Machine-learning estimates, not calculations

baddeleyite-type HfO2, Mg_Hf-P_Hf complex by ML-estimated HSE06 → energy released by the reaction Mg_Hf(-2) + P_Hf(-1) → Mg_Hf–P_Hf(-3) 0.11 eV